Estimated by a model fitted to DFT

wurtzite GaN, nearest-neighbour configuration of one Ga atom in an interstitial position and one Be atom in place of a host Ga atom; surrogate HSE06 (remark: shallow levels aren't counted); transition level above valence band (+2/0): 2.94 eV
HfZrO4 (space group Pc), Re on the Hf sublattice in the first coordination shell of a single N atom replacing O, an ordered alloy; ML-estimated HSE06; pair binding energy for a Fermi level at the host's own trapped hole's level: -1.81 eV
bixbyite In2O3, Fe at a site normally held by In with the Zr_In substitutional defect as its nearest neighbour; ML-HSE06; stabilization energy of the pair in Fe_In(-1) + Zr_In(+1) → Fe_In–Zr_In(0): 0.51 eV
α-Al2O3 (space group R-3c), Mg on Al's site next to interstitial Li; ML-predicted HSE06 (remark: shallow levels aren't counted); +2/+1 level, VBM-referenced: 0.06 eV
CoSi2, Br_Co + V_Co complex, fluorite-type; ML-estimated r2SCAN; rate-limiting migration barrier: 2.69 eV
beta-Si3N4 (space group P63/m), first-neighbour pair formed by Ca occupying one Si site and a vacancy on the N sublattice; surrogate HSE06; reaction energy gain for Ca_Si(-2) + v_N(0) → Ca_Si–v_N(-2): 2.31 eV
HfO2 (space group P21/c), migration of interstitial Co, monoclinic, charge +3; ML-estimated r2SCAN; kinetic barrier to long-range diffusion: 3.69 eV
ZrO2 (space group P42/nmc), vacancy-mediated sulfur diffusion, tetragonal, on O's site, paired with a vacancy of O, charge 0; ML-r2SCAN; migration barrier: 2.68 eV
zinc-blende GaSb, Na_Ga substitutional defect directly beside a vacancy on the Ga sublattice; estimated HSE06; binding energy (positive if they attract) (between neutral defects): 1.04 eV
zinc blende InP (space group #216), silver-on-indium substitution neighboring a vanadium interstitial defect; ML-predicted HSE; pairing energy for Ag_In[−] + vanadiumᵢ[2+] -> (Ag_In–vanadiumᵢ)[+] (energy cost of separating the pair): 2.13 eV
4H-SiC, Au_Si-Sn_Si complex; estimated HSE06 (remark: shallow levels aren't counted); 0/-1 level relative to the VBM: 0.85 eV
Si, interstitially diffusing Al in the +3 charge state, diamond-cubic; ML-r2SCAN; migration enthalpy: 1.01 eV